# Approximate values from a learned model for possibly hypothetical materials

Formula	Space group	Functional	Result
PbFCl-type BaHBr	-	ML-r2SCAN	estimated gap slope with log volume 2.88 eV
Y2Pd2Zn3	No. 12	ML-r2SCAN	cohesive energy 3.63 eV/atom
ordered Y3BiTe1.5Se1.5	No. 12	ML-r2SCAN	elastic constant (C66) 29.9 GPa
Li2Ga6CuAs3N12	No. 1	ML-r2SCAN+rVV10	volume 11.0 Å³/atom
Rh6PtIn	No. 12	ML-r2SCAN	interband ε2 (1.25 eV) 66
In2ZrS3	No. 11	ML-r2SCAN+rVV10	gap slope with pressure -189 meV/GPa
NpAg2MoClO6	No. 2	ML-r2SCAN+rVV10	distance to the next conduction band of its spin 0.04 eV
ScZr9Al2	P4/mmm	ML-r2SCAN	absorption of a small sphere in water (700 to 1350 nm) 4.00 μm²/μm³
Pu7InP7S8	No. 139	ML-r2SCAN+rVV10	least unscreened plasma energy over polarisations 0.10 eV
InIrP	No. 194	ML-r2SCAN	elastic constant (C33) 199 GPa
MgZr6Bi	No. 38	ML-r2SCAN	reflectance (dip in reflectance) 51.6 %
Pmn21 Ag3PS4(110) on P63/mmc InLaO3(10-10)	-	ML-r2SCAN+rVV10	shortest distance across 2.19 Å